crystal, symmetry, system, method, remark, result
Zn(0001)/monolayer PdSe2 contact, -, -, ML-r2SCAN+rVV10 with HSE06 band edges, this method failed a lab check, Schottky barrier to the conduction band 0.72 eV
As(0001)/monolayer Bi2Te3 contact, -, -, ML-r2SCAN+rVV10, -, unrelaxed work of separation W_sep 0.28 J/m^2
Cu3PSe3S, P4/nnc, -, ML-r2SCAN+rVV10, -, shear modulus 30.3 GPa
Fe8Ge4O5S15, #5, -, ML-r2SCAN+U, -, E_form -0.73 eV/atom
"Ba0.5Pb0.5SnO3/Sr0.5Pb0.5Zr0.75Ti0.25O3 heterojunction, (001) orientation, at the in-plane lattice constant of SrTiO3", -, -, an ML model of a dielectric-dependent hybrid+SOC, this method failed a lab check, valence band offset (Ba0.5Pb0.5SnO3 relative to Sr0.5Pb0.5Zr0.75Ti0.25O3) -0.80 eV
amorphous Zn56Bi25Al19 oxide, -, -, ML-r2SCAN, a learned potential made the glass, low-frequency dielectric constant 15.7
C6LaMn3Th2, #38, -, ML-r2SCAN, -, bulk modulus B 144 GPa
F5KNaTl, #15, (010) surface, ML-r2SCAN, -, ionization potential 7.70 eV
"La0.5Bi0.5AlO3/La0.5Bi0.5GaO3 heterojunction, (001) orientation, at the in-plane lattice constant of BiAlO3", -, -, an ML model of a dielectric-dependent hybrid+SOC, this method failed a lab check, conduction band offset (La0.5Bi0.5GaO3 relative to La0.5Bi0.5AlO3) 0.30 eV
B3C2Ru2, #65, (101) surface, ML-r2SCAN, -, surface formation energy 1.46 J/m^2
BaOSeSn, #62, -, ML-r2SCAN+rVV10, -, hole effective mass 1.03 m0
Nd2(HPO3)3·H2O, #14, "phosphorus vacancy (V_P) diffusion, ion charge: 1, path: the easiest", ML-r2SCAN on a learned potential's paths, -, migration energy 1.87 eV